Task: estimate the ML-r²SCAN result for CaIn2Ge2 (space group I4/mmm).
Answer: luminous transmittance of a 10 nm thick film 14.1 %